ML-r²SCAN+rVV10 gives orthorhombic AcH6I3La2 (space group Pbcm) an average electron effective mass of 2.52 m₀.

ML-r²SCAN+rVV10 with HSE06 band edges gives Pmmn Cu3Ge(100) on P-3m1 SrMg2As2(10-11) (remark: this method failed a lab check) an n-type Schottky barrier height of 1.00 eV.

ML-r2SCAN predicts that monoclinic N5Sc3Zr2 (space group C2/m) has an estimated Eg of 0.00 eV.

ML-r²SCAN+rVV10 predicts that YCu5(0001) on an YSF(0001) substrate, coincidence cell 2 (remark: this method failed a lab check) has a work of separation W_sep of 1.06 J/m2.

ML-r2SCAN predicts that hexagonal Ca2Ir9Sc4VZr4 (space group P6_3/mmc) has a G of 63 GPa.

ML-r2SCAN gives tetragonal tribasic sodium phosphate (space group I-42d) a r2SCAN high-frequency relative permittivity of 2.23.

ML-r2SCAN predicts that amorphous Zn0.73Ge0.16W0.11Ox (remark: a learned potential made the glass) has a low-frequency dielectric constant of 12.7.

ML-PBEsol gives orthorhombic LiRu6Ta5 (space group Immm) an incompressibility of 250 GPa.